formula, space group, functional, remark, highest phonon wavenumber at q = 0 (without LO–TO splitting) [cm⁻¹]
B8K4La9MoO29, P-62m, ML-DFT (r2SCAN), without LO-TO splitting, 1307